Machine-learned estimates follow: all values approximate what the named method would give, and none is a calculation or measurement. Some random noise has been added.

Applied to Li on Ti's site next to Ni on Sr's site in tetragonal SrTiO3 (I4/mcm), ML-predicted HSE06 gives the pair binding energy for neutral defects (positive if bound) as 2.7 eV.
Density functional theory with ML-predicted r²SCAN puts the relaxed separation energy per unit area for the Bi(0001)/rock salt-structured MgO(001) junction incorporating C impurities at 4.7e14 cm⁻² (remark: not checked against measurements) at about 0.26 J m⁻².
Q: What is the ML-predicted HSE06 association energy (neutral pair from neutral constituents, positive = bound) for the Se–Pd complex (Se_N–Pd_Si) in beta-silicon nitride? A: 6.5 eV.
Our ML-predicted HSE06 estimate of the binding energy (positive if they attract) (between neutral defects) for the Cl–Pt complex (Cl$_\text{O}$–Pt$_\text{i}$) in cuprite cuprous oxide is about 1.67 eV.
Method: ML-predicted HSE06; property: pairing energy for neutral pair from neutral constituents (positive if bound); structure: a pair made of a W atom occupying a Ga lattice site and a Se atom occupying a P lattice site in zinc-blende GaP; value: 0.3 eV.
The relaxed interfacial work of separation for rock salt-structured MgO(110) covered first with F at an areal density of 5.4 nm^-2 and then with TiN(001) (remark: not checked against measurements), according to ML-predicted r²SCAN, is 1.2 J m⁻².
If you need the interfacial segregation energy (energy at the preferred interface site, taking the semiconductor interior as zero) for the GdSi/Si(110) heterointerface hosting Al occupying one Si site (remark: an idealized interface), ML-predicted r²SCAN gives -0.59 eV.
Method: ML-predicted HSE06; property: complex binding energy (energy cost of separating the pair) for neutral defects; structure: a pair made of an As-on-O substitution and a Zn interstitial (As(O)–Zn(i)) in rutile tin dioxide (P42/mnm, No. 136); value: about 1.2 eV.
Going by ML-predicted HSE06, the binding energy (positive if they attract) (between neutral defects) for the Nb_Ge–Zn_Ge center in germanium (Ge) should be 1.4 eV.
The short answer is that the ML-predicted r²SCAN interfacial dopant segregation energy for Zn substituting for Ge placed at the TaPd<sub>3</sub>-on-Ge(111) interface (remark: an idealized interface) is -0.8 eV.
Turning to the TiN(001)-on-SiO<sub>2</sub>(0001) (quartz type) interface carrying B at 13.6 atoms per nm² (remark: not checked against measurements), the ML-predicted r²SCAN relaxed work of adhesion amounts to 0.06 J m⁻².
Turning to the Te_Si substitutional defect at the interface that Si(001) forms with Gd (hcp) (remark: an idealized interface), the ML-predicted r²SCAN solute segregation energy (energy with the dopant at its preferred interface site less that with it in the semiconductor) amounts to -3.6 eV.
Note on Cr(110) on Fe2P-structured Pd<sub>2</sub>Si(10-11) with F at 2.3 atoms per nm² trapped beneath the film (remark: not checked against measurements): separation energy per unit area (after relaxation, impurity kept on the side that minimizes the energy) with ML-predicted r²SCAN is 2.3 J m⁻².
Method: ML-predicted HSE06; property: pairing energy (positive if bound) for neutral defects; structure: Au in an interstitial position complexed with Cr in an interstitial position in hexagonal BN; value: about 2.4 eV.
For the E_bind (> 0 is attractive) for neutral defects of a nearest-neighbor H(O)–Pd(i) pair in wurtzite beryllium oxide, ML-predicted HSE06 yields 6.9 eV.
Going by ML-predicted r2SCAN+rVV10, the work of adhesion (energy per area to part the interface into relaxed surfaces, leaving the impurity where the energy is lower) for Ag(111)/rutile-structured OsO<sub>2</sub>(101) with 1 ML of H between film and substrate (remark: this method has passed no lab check, and failed one on pairs that react) should be 0.7 J m⁻².
